Surrogate-model predictions

* 3C-CSi, complex formed by an O interstitial defect and Ga incorporated on the C sublattice: ML-HSE06 pair binding energy for Fermi level at the valence band maximum (energy released on pairing) 1.03 eV
* monoclinic HfO2 (space group P21/c), complex formed by C incorporated on the O sublattice and Be incorporated on the Hf sublattice: ML-predicted HSE06 pair binding energy for neutral pair from neutral constituents (energy released on pairing) 6.41 eV
* θ-Al2O3 (space group C2/m), complex formed by a vacant Al site and La incorporated on the Al sublattice: ML-HSE06 pair binding energy for La_Al[0] + Va_Al[+1] -> (La_Al-Va_Al)[+1] (energy released on pairing) 1.26 eV
* hexagonal GaN, complex formed by W incorporated on the Ga sublattice and In incorporated on the Ga sublattice: estimated HSE06 pair binding energy for In_Ga[0] + W_Ga[+2] -> (In_Ga-W_Ga)[+2] (energy released on pairing) 0.05 eV